Surrogate-model predictions for materials that may not exist (not simulated directly).

We ran ML-r2SCAN+rVV10 on FeNi (101) (P4/mmm) deposited on AlTi4N3 (0001) (P63/mmc) (remark: this method failed a lab check) and found that its ideal work of separation (W_sep) is 5.02 J m-2.
When R-3m KLaO2(0001) on Pnma Ca2Si(011) is calculated with ML-r2SCAN+rVV10 with HSE06 band edges, the valence band offset ΔE_v (positive if lower in Ca2Si) is -3.20 eV.